Formula	Space group	Method	Interband ε2 (0.5 eV)
hexagonal La₂Mg₆Ge₃	P6̄2m	ML-DFT (r2SCAN)	16.3
La3TcAgPd13	R3c	ML-DFT (r2SCAN)	61
tetragonal CoNi₄Pd₃	I4/mmm	ML-DFT (r2SCAN)	93
tetragonal Ca₂Rh₅ZnSi₂	P4/mbm	ML-DFT (r2SCAN)	52
tetragonal Mg₃Nb₆Mo₁₀Ru₈	I4̄2m	ML-DFT (r2SCAN)	91
hexagonal Y₂Ho₂NiGe₁₆Pt	P6₃mc	ML-DFT (r2SCAN)	67
orthorhombic TbLuAl₂Pd₂	Imm2	ML-DFT (r2SCAN)	63
cubic Hf₃Ti₃Mn₁₃Co₃	F4̄3m	ML-DFT (r2SCAN)	70
monoclinic Mg₆CuRu	C2/m	ML-r²SCAN+rVV10	70
orthorhombic Ca₈VGa₂Co₃Cu	Cmm2	ML-DFT (r2SCAN)	47
Sc3Ti2Nb3Ru8	I4/mmm	ML-DFT (r2SCAN)	27.7
FePdSi2	Cm	ML-DFT (r2SCAN)	27.4
monoclinic LiY₂HfIr₂Pd₁₀	Cm	ML-DFT (r2SCAN)	77
hexagonal Nb₄InC₂S	P6̄m2	ML-DFT (r2SCAN)	58
orthorhombic Zr₂PbSi₃	Pmmn	ML-DFT (r2SCAN)	46
monoclinic Y₆SbS₅	C2/m	ML-r²SCAN+rVV10	74
tetragonal Y₄RhAg₃	P4/mmm	ML-DFT (r2SCAN)	61
hexagonal Mg₂TiNi₃	P6₃/mmc	ML-DFT (r2SCAN)	73
hexagonal Zr₃Cu₂AuAl₃	P6̄2m	ML-DFT (r2SCAN)	48
monoclinic Cu₂HgGeTe₃Se	Cm	ML-r²SCAN+rVV10	5.7
tetragonal MoNi₉Si₂	P4/mmm	ML-DFT (r2SCAN)	53
tetragonal Mg₁₄InCa	P4/mmm	ML-DFT (r2SCAN)	147
Nb9Zn2NiC6	P63/mmc	ML-DFT (r2SCAN)	63
cubic NbNiCuAl	F4̄3m	ML-DFT (r2SCAN)	6.9
rhombohedral Sr₂Si₆ZnAl	R3̄m	ML-DFT (r2SCAN)	13.0
La4RuNiAg2	P2/m	ML-DFT (r2SCAN)	50
Ti6Nb9B10	P1	ML-DFT (r2SCAN)	69
tetragonal Ca₄In₃Zn	P4/mmm	ML-DFT (r2SCAN)	25.1
triclinic Ba₃Sb₄As₂Se₃	P1̄	ML-r²SCAN+rVV10	11.0
monoclinic ScAg₃Al₈	P2₁/m	ML-DFT (r2SCAN)	109
orthorhombic ZrAg₂Au₃F₂₂	Pmmm	ML-r²SCAN+rVV10	1.71
monoclinic Sr₂Ir₂Ga₃Pt	Cm	ML-DFT (r2SCAN)	55